# Predictions of a model fitted to DFT for real and hypothetical materials (not first-principles results)

monolayer GaSe on Ta(100) by ML-r2SCAN+rVV10 with HSE06 band edges (remark: this method failed a lab check) => electron barrier 1.8 eV
monolayer PtS2 on Au(110) by ML-r2SCAN+rVV10 with HSE06 band edges (remark: this method failed a lab check) => electron barrier 0.8 eV
1L-antimonene supported on Cu(111) by ML-r2SCAN+rVV10 with HSE06 band edges (remark: this method failed a lab check) => electron barrier 0.7 eV
monolayer SnS2 on Cu(111) by ML-r2SCAN+rVV10 with HSE06 band edges (remark: this method failed a lab check) => electron barrier 0.3 eV
1L-HfS2 supported on Zr(0001) by ML-r2SCAN+rVV10 with HSE06 band edges (remark: this method failed a lab check) => electron barrier 0.5 eV
monolayer ZrNCl on RhTe2 by ML-r2SCAN+rVV10 with HSE06 band edges (remark: this method failed a lab check) => electron barrier 0.5 eV
1L-Sb2Te3 supported on WSi2(110) by ML-r2SCAN+rVV10 with HSE06 band edges (remark: this method failed a lab check) => electron barrier -0.2 eV
1L-Sb2Te3 supported on Mg(10-10) by ML-r2SCAN+rVV10 with HSE06 band edges (remark: this method failed a lab check) => electron barrier -0.4 eV
1L-InSe supported on Pt(100) by ML-r2SCAN+rVV10 with HSE06 band edges (remark: this method failed a lab check) => electron barrier 0.6 eV
1L-PbI2 supported on CoSi2(111) by ML-r2SCAN+rVV10 with HSE06 band edges (remark: this method failed a lab check) => electron barrier 0.7 eV
1L-PtSe2 supported on Tl(10-10) by ML-r2SCAN+rVV10 with HSE06 band edges (remark: this method failed a lab check) => electron barrier 0.6 eV
1L-WSSe (Se side down) supported on Mg(0001) by ML-r2SCAN+rVV10 with HSE06 band edges (remark: this method failed a lab check) => electron barrier 0.7 eV
1L-SnSe supported on RhTe2 by ML-r2SCAN+rVV10 with HSE06 band edges (remark: this method failed a lab check) => electron barrier 1.3 eV
1L-phosphorene supported on ZrTe2 by ML-r2SCAN+rVV10 with HSE06 band edges (remark: this method failed a lab check) => electron barrier 1.1 eV
1L-SnS2 supported on Al(111) by ML-r2SCAN+rVV10 with HSE06 band edges (remark: this method failed a lab check) => electron barrier 0.9 eV
1L-ZrS2 supported on ZrTe2 by ML-r2SCAN+rVV10 with HSE06 band edges (remark: this method failed a lab check) => electron barrier 0.3 eV